{"formula": "barium manganese tungsten oxide (BaMnW2O8)", "sg": "R-3", "xc": "ML-r²SCAN+U", "largest spin magnetic moment in an atom-centered sphere [Bohr magnetons]": 4.3}
{"formula": "silver copper gallium fluoride (AgCu2GaF8)", "sg": "C2/m", "xc": "ML-r²SCAN+U", "largest spin magnetic moment in an atom-centered sphere [Bohr magnetons]": 0.8}
{"formula": "Fe-Pd-Zn compound FePdZn2", "sg": "Pmm2", "xc": "ML-r²SCAN", "largest spin magnetic moment in an atom-centered sphere [Bohr magnetons]": 2.9}
{"formula": "ZrVPt3Se9", "sg": "R-3m", "xc": "ML-r²SCAN+rVV10", "largest spin magnetic moment in an atom-centered sphere [Bohr magnetons]": 1.9}